amorphous S74Ti26 oxide by ML-r2SCAN meta-GGA (remark: a learned potential made the glass) => formation energy -2.17 eV/atom
Hf5Sn2 (space group C2/m), (31-1) surface by ML-r2SCAN meta-GGA => surface energy 1.56 J/m2
a-Se₀.₄₇As₀.₂₄Zr₀.₁₆Ga₀.₁₃ by ML-r²SCAN+rVV10 (remark: a learned potential made the glass) => formation energy -0.61 eV/atom
BaSc₂Si₃O₁₀ (space group P2₁/m), Mg_Sc by ML-r²SCAN with HSE06 band edges (remark: further charges may be stable) => transition level above valence band (+1/0) 0.61 eV
Rh, dilute Pt solute by ML-r2SCAN meta-GGA => heat of solution from its element -0.08 eV
Pb(001)/LiF(110) stack by ML-r²SCAN+rVV10 with HSE06 band edges => electron barrier 6.04 eV
Mn₂BSbO₆ (space group P1) by ML-r²SCAN+U => electron effective mass 0.46 m_e
a-Si₀.₇₃Al₀.₁₇Ca₀.₁O₁.₈₁ by ML-r²SCAN+rVV10 (remark: a learned potential made the glass) => formation energy -3.05 eV/atom
CaHo₁₄Mg₇Ge₈O₄₆ (space group P2₁), temperature: 300 by ML-r2SCAN meta-GGA => mean lattice thermal conductivity with one isotope of each element at 300 K by the Boltzmann equation in r2SCAN 3.6 W/(m K)
molybdenum nickel carbide MoNiC (space group P-62m), (11-21) surface plane by an ML model of the study of adsorption in HSE06+D4 (starting from r²SCAN+rVV10's structures) => adsorption energy of H by HSE06+D4 -1.06 eV
ordered Ca₃Sc₃Al₂.₅Ga₂.₅O₁₅ (space group P1) by ML-HSE06 hybrid DFT => predicted band gap 5.79 eV
cesium potassium antimonide CsK₂Sb (space group Fm-3m), C_Sb by ML-HSE06 hybrid DFT (remark: further charges may be stable) => transition level above valence band (+1/0) 0.85 eV
LaRh₃/InP(001) by ML-r²SCAN with HSE06 band edges (remark: this method failed a lab check) => electron barrier 0.18 eV
ZnBe3Te4 (space group P63mc) by ML-HSE06+D3 => predicted band gap 2.65 eV
C₁₉H₁₂N₂O₂ (space group C222₁) by ML-HSE06 hybrid DFT => predicted band gap 3.31 eV
Al₂GeCl₈ (space group C2/m) by ML-HSE06 hybrid DFT => predicted band gap 4.94 eV